Approximate values from a learned model for possibly hypothetical materials

When the Cr–Ge exchange defect in CrGe2 (space group P6_222, #180) (charge: 0) is calculated with ML-r2SCAN, the formation energy of a close antisite pair is 2.48 eV.

We ran ML-r2SCAN on the Mo–In exchange defect in Sm8In7GaMo16 (space group Pmma, #51) (charge: 0) and found that its formation energy of a close antisite pair is 1.47 eV.